A fitted model's guesses for real and hypothetical materials (not first-principles results):

[ML-HSE06 with spin–orbit coupling] Al0.75Ga0.25As/Al0.5Ga0.5As0.25Sb0.75 on InP(001): estimated second layer's gap = 1.2 eV
[ML-r2SCAN with HSE06 band edges] sodalite-type C4A3, nitrogen-for-oxygen substitution (remark: further charges may be stable): transition level below conduction band (0/-1) = 2.1 eV
[ML-r2SCAN+U] NiZnSF₅ (space group P1, #1): universal anisotropy index = 3
[ML-r2SCAN] Ni₃MgO₄ (space group Cmmm, #65): electron mass (along c) = 2.0 m_e
[ML-r2SCAN+rVV10 shifted to the HSE06 gap] NbNp₂RbS₈ (space group Cm, #8): onset of direct absorption at 10 per μm = 1.9 eV
[ML-r2SCAN+rVV10 and r2SCAN] Na₁₆Cs₃Te₂As₇ (space group P1, #1): strongest infrared line = 166 cm-1
[ML-r2SCAN] Pt₂FeMg₃Sc₃ (space group P-62m, #189): resistivity times mean free path = 21 ×10⁻¹⁶ Ω m²
[ML-r2SCAN with spin–orbit coupling] K₃InAs₂O₈ (space group C2/m, #12): valence spin splitting = 0.0 meV
[ML-r2SCAN+rVV10] CsBaI3 (space group P4/mbm): distance to the next valence band = 0.00 eV
[ML-r2SCAN with spin–orbit coupling] C₁₃Cl₁₀NbFNO₅ (space group P-1, #2): conduction spin splitting coefficient α = 0.000 eV Å
[ML-r2SCAN] RaP₈ (space group P-1, #2): mean longitudinal polar phonon = 12 meV
[ML-r2SCAN+U+rVV10] CuP₂F₁₂ (space group P-1, #2): volume = 11 Å³/atom